About these data: all values are estimated by a machine-learned model of the named method and are neither calculated nor measured. Some random noise has been added.

Property: relaxed work of separation (cost per unit area of detaching the film, with the impurity on the more favourable face); system: Sb (0001) deposited over 13.5 Cl atoms per square nanometre on Zr-terminated ZrB2 (0001) (remark: not checked against measurements); ML-predicted r2SCAN value: 0.5 J/m².
The predicted Eb for neutral defects (isolated defects minus complex) for N substituting for O next to a Sc vacancy defect (N_O–Vac_Sc) in cubic scandium oxide, using ML-predicted HSE06, is 0.9 eV.
Based on ML-predicted r2SCAN, the best-site segregation energy (interface minus semiconductor interior) for a substitutional Mg atom at the interface of Si (110) with an overlayer of Ir (fcc) (remark: an idealized interface) is estimated at about -4.0 eV.
At the ML-predicted r2SCAN level, the segregation energy (minimum dopant energy over interface sites minus its energy within the semiconductor) for Ga on a host lattice site in the interfacial region of VB (relaxed from COD 2107291)/Ge (100) (remark: an idealized interface) is about -0.3 eV.
If ML-predicted HSE06 is used for the tellurium-carbon pair (Te_N–C_Ga) in wurtzite gallium nitride (P6₃mc, #186), the resulting complex binding energy (neutral pair from neutral constituents, energy cost of separating the pair) is about 2.4 eV.
What does ML-predicted HSE06 give for the association energy for neutral pair from neutral constituents (isolated defects minus complex) of Zr on La's site next to interstitial Mo in rhombohedral LaAlO3 (R-3c)? about 2.8 eV.
In the case of the Sb (0001)/TiSi (210) boundary decorated with Cl at 0.44 monolayer coverage (remark: this method has passed no lab check, and failed one on pairs that react), the relaxed adhesion energy (work per area to split the interface, minimized over which surface keeps the impurity) from ML-predicted r2SCAN+rVV10 is 0.44 J/m².
With exchange and correlation described by ML-predicted HSE06, the pair binding energy (energy cost of separating the pair) for neutral defects for the palladium–silver complex (Pd_i–Ag_Si) in zinc-blende Si0.5Ge0.5 (ordered alloy) is 1.3 eV.
